compound, symmetry, functional, density of states at the Fermi level [per eV per atom]
ThYCd4, P6/mmm, ML-r2SCAN, 0.6
Ni4Si2Ga, P3m1, ML-r2SCAN, 0.32
Bi2ReO6, Aea2, ML-r2SCAN, 0.23
SrMgAu2, R-3m, ML-r2SCAN, 0.42